Machine-learning estimates, not calculations

{"formula": "diamond cubic Si", "sg": "Fd-3m", "case": "nearest-neighbour configuration of one Cr atom in an interstitial position and the H_i defect", "xc": "surrogate HSE06", "energy released by the reaction Cr_i(+1) + H_i(0) → Cr_i–H_i(+1) [eV]": 1.21}
{"formula": "wurtzite GaN", "case": "Cd_Ga substitutional defect immediately neighbouring Te on the N sublattice", "xc": "surrogate HSE06", "binding energy (attraction positive) for Cd_Ga(-1) + Te_N(+1) → Cd_Ga–Te_N(0) [eV]": 0.66}
{"formula": "zinc-blende GaAs", "case": "complex of Si on the Ga sublattice and a single Se atom replacing As at nearest-neighbour separation", "xc": "ML-HSE06", "complex binding energy for total charge +2 [eV]": -0.57}
{"formula": "SiGe, ordered as zinc blende (the real alloy is random)", "case": "substitutional O on the Si site and the F interstitial side by side", "xc": "ML-HSE06", "binding energy for E_F pinned at mid-gap [eV]": 1.64}
{"formula": "Cu2O", "sg": "Pn-3m", "case": "substitutional gallium on the copper sublattice next to nitrogen at an oxygen site", "xc": "ML-predicted HSE06", "pair binding energy for a Fermi level at the conduction band's bottom [eV]": 0.29}
{"formula": "wurtzite AlN", "sg": "P63mc", "case": "complex of substitutional Zn on the Al site and the Te_N substitutional defect at nearest-neighbour separation", "xc": "surrogate HSE06", "energy released by the reaction Te_N(+2) + Zn_Al(0) → Te_N–Zn_Al(+2) [eV]": 2.17}
{"formula": "α-Al2O3", "case": "single Fe atom replacing Al adjacent to a single Ge atom replacing Al", "xc": "surrogate HSE06", "neutral complex dissociation energy [eV]": 2.32}
{"formula": "rutile GeO2", "case": "Ta on Ge's site next to a vacancy of O", "xc": "ML-predicted HSE06", "binding energy (positive if they attract) (Ta_Ge(+1) + v_O(+2) → Ta_Ge–v_O(+3)) [eV]": -0.81}
{"formula": "beta-Si3N4", "sg": "P63/m", "case": "1NN complex of C on the N sublattice with the Zr_Si substitutional defect", "xc": "ML-estimated HSE06", "complex binding energy for total charge -2 [eV]": -1.01}
{"formula": "MgO", "sg": "Fm-3m", "case": "single Ca atom replacing Mg adjacent to the Cu interstitial", "xc": "ML-predicted HSE06", "energy gain upon Ca_Mg(0) + Cu_i(-1) → Ca_Mg–Cu_i(-1) [eV]": 0.39}
{"formula": "rutile SnO2", "sg": "P42/mnm", "case": "complex of C substituting for O and Cu on the Sn site", "xc": "surrogate HSE06", "pair binding energy at total charge +5 [eV]": 5.15}
{"formula": "monoclinic HfO2", "case": "Li at an interstitial site adjacent to an interstitial F atom", "xc": "ML-predicted HSE06", "defect-pair binding energy for F_i(-1) + Li_i(-1) → F_i–Li_i(-2) [eV]": 0.16}
{"formula": "anatase (TiO2)", "case": "nearest-neighbor pair of Te replacing an O atom and Ge substituting for Ti", "xc": "ML-estimated HSE06", "binding energy for Ge_Ti(0) + Te_O(0) → Ge_Ti–Te_O(0) [eV]": 0.34}
{"formula": "rhombohedral LaAlO3", "case": "vacant Al site directly beside interstitial Mn", "xc": "ML-predicted HSE06", "reaction energy gain for v_Al(-1) + Mn_i(+3) → v_Al–Mn_i(+2) [eV]": 4.09}
{"formula": "cubic diamond (C)", "case": "nearest-neighbor pair of a carbon vacancy and sodium on the carbon site", "xc": "estimated HSE06", "binding energy (positive if they attract) (Na_C(-1) + v_C(0) → Na_C–v_C(-1)) [eV]": 9.36}
{"formula": "hafnon, HfSiO4", "case": "W at a site normally held by Hf next to substitutional Be on the Si site", "xc": "surrogate HSE06", "binding energy (positive if they attract) (Be_Si(-2) + W_Hf(-1) → Be_Si–W_Hf(-3)) [eV]": -0.55}
{"formula": "fluorite CaF2", "case": "Ag occupying one Ca site as a nearest neighbour of Y substituting for Ca", "xc": "ML-estimated HSE06", "neutral complex dissociation energy [eV]": 7.2}
{"formula": "monoclinic ZrO2", "case": "F_O substitution paired with lithium in place of one zirconium atom", "xc": "ML-predicted HSE06", "charge-conserving binding energy for F_O(+1) + Li_Zr(+1) → F_O–Li_Zr(+2) [eV]": 0.28}
{"formula": "cubic Sc2O3", "sg": "Ia-3", "case": "Al_Sc-V_O pair", "xc": "surrogate HSE06", "binding energy of the neutral pair [eV]": 0.1}
{"formula": "InGaZnO4", "sg": "P2/m", "case": "complex of magnesium substituting for indium and a lithium interstitial, an ordered alloy", "xc": "surrogate HSE06", "charge-conserving binding energy for Mg_In(0) + Li_i(+1) → Mg_In–Li_i(+1) [eV]": 0.16}
{"formula": "HfZrO4", "sg": "Pc", "case": "N_O-Re_Hf complex, an ordered alloy", "xc": "ML-estimated HSE06", "complex binding energy, N_O(-1) + Re_Hf(0) → N_O–Re_Hf(-1) [eV]": 0.24}
{"formula": "4H-SiC", "case": "nearest-neighbour pair of a single Sc atom replacing Si and an interstitial Na atom", "xc": "estimated HSE06", "binding energy (positive if they attract) (Sc_Si(0) + Na_i(+1) → Sc_Si–Na_i(+1)) [eV]": 0.46}
{"formula": "cubic BN", "case": "S_N-Ti_B pair", "xc": "ML-estimated HSE06", "binding energy (positive if they attract) (Fermi level at the valence band's top) [eV]": -1.16}
{"formula": "diamond-cubic Ge", "sg": "Fd-3m", "case": "Li interstitial paired with a single C interstitial at nearest-neighbour distance", "xc": "ML-HSE06", "pair binding energy (C_i(-1) + Li_i(+1) + e⁻ → C_i–Li_i(-1)) [eV]": 0.96}
{"formula": "bulk 2H-WS2", "case": "Ga at a site normally held by S in the first coordination shell of substitutional Sb on the W site", "xc": "ML-predicted HSE06", "binding energy (positive if they attract) (Fermi level at the conduction band's bottom) [eV]": -0.78}
{"formula": "bulk 2H-MoS2", "case": "Cl on S's site next to interstitial Li", "xc": "ML-estimated HSE06", "binding energy of the neutral pair [eV]": 0.09}
{"formula": "zinc-blende GaP", "case": "S_P-Sb_Ga complex", "xc": "estimated HSE06", "stabilization energy of the pair in S_P(+1) + Sb_Ga(0) → S_P–Sb_Ga(+1) [eV]": 0.56}